Neural-network predictions for real and hypothetical materials (not calculations):

Formula, Symmetry, System, Theory, Remark, Result
Nb9B2N8, P-6m2, -, ML-r2SCAN, -, interband ε2 at 5 eV 11.0
MgHVO4, R-3, -, ML-r2SCAN and HSE06, -, summed IR intensity ΣI_IR 6649 km/mol
Sr₆SnGe₂Te₆Se₆, C2, -, ML-r2SCAN+rVV10, -, predicted band-gap deformation potential dE_g/d ln V 0.91 eV
C2/c SrAl4O7(001) on F-43m AlSb(110), -, -, ML-r2SCAN+rVV10, -, minimum distance across the interface d_min 1.78 angstrom
NaAs₄RhF₁₂, P2₁/c, T/K = 300, ML-r2SCAN, -, heat-capacity-weighted phonon–phonon linewidth in per cent of frequency 6.17
Mg₂Cu₂Ge₃, C2/m, -, ML-r2SCAN, -, elastic modulus c12 56 GPa
SrLa₅BiSe₇, P1, -, ML-r2SCAN+rVV10, -, E_coh with spin-orbit coupling 5.25 eV per atom
Co₇₀Y₁₈B₇Al₅ glass, -, -, ML-r2SCAN, a learned potential made the glass, mean bond length ⟨d⟩ 2.676 angstrom